Provenance: each value below was estimated by a machine-learned model emulating the named method, and none was calculated or measured. Some random noise has been added.

For reference, the ML-r2SCAN dopant segregation energy for substitutional Al at the interface that Si(110) forms with GdSi (remark: an idealized interface) is about -1.0 eV.
For the segregation energy (dopant energy at the best interface site minus that inside the semiconductor) of substitutional Sb on the Si site at the interface that Si(111) forms with YGe (CrB type) (remark: an idealized interface), ML-r2SCAN yields -0.8 eV.
For P substituting for Ge in the interfacial region of LaRh3 (relaxed from COD 1539391)/Ge(001) (remark: an idealized interface), we find the ML-r2SCAN interfacial dopant segregation energy to be about -1.72 eV.
In this work, the segregation energy per atom (most stable interface position minus a position inside the semiconductor) for the Mo3Ge/Si(001) interface with N on the Si sublattice (remark: an idealized interface) at the ML-r2SCAN level is about -2.1 eV.
Result for an extra Ni atom between lattice sites at the Hf3Ge2/Ge(110) interface (remark: an idealized interface), ML-r2SCAN level, segregation energy (negative when the best interface site is more stable than a site inside the semiconductor): -1.8 eV.
The ML-r2SCAN segregation energy for Sb occupying one Si site located at the Si(001)/Er5Si3 boundary (remark: an idealized interface) is about -1.3 eV.
Based on ML-r2SCAN, the dopant segregation energy (positive if the dopant prefers the semiconductor interior to every interface site) for the Ag_i defect in the interfacial region of NbO/Si(111) (remark: an idealized interface) is estimated at -1.54 eV.
Our ML-r2SCAN estimate of the minimum segregation energy (interface minus semiconductor interior, at the most favourable site) for B on the Ge sublattice at an interface site in the Na/Ge(110) stack (remark: an idealized interface) is -0.29 eV.
Entry for substitutional Sn on the Si site at the boundary between Si(111) and a film of TiNi3 (remark: an idealized interface): ML-r2SCAN segregation energy (best interface site versus semiconductor bulk, negative values favour pile-up) = about -0.6 eV.
If ML-r2SCAN is used for P at a site normally held by Si located at the Si(111)/ScIr boundary (remark: an idealized interface), the resulting bulk-to-interface transfer energy (dopant energy at the best interface site minus that in the semiconductor) is -0.8 eV.
